Surrogate-model predictions

Y3Al5O12 (space group Ia-3d), As_int carrying total charge +1, garnet by surrogate HSE06 => diffusion barrier 0.8 eV
Al2O3 (space group R-3c), migration of interstitial C, corundum, charge +2 by ML-r2SCAN => kinetic barrier to long-range diffusion 2.96 eV
Ru (space group P63/mmc), W substituting Ru and migrating via a Ru vacancy, hcp by ML-r2SCAN => migration barrier 2.45 eV
La2O3 (space group P-3m1), interstitial tantalum diffusion, hexagonal, charge +1 by surrogate r2SCAN => energy barrier for diffusion (excluding formation) 1.47 eV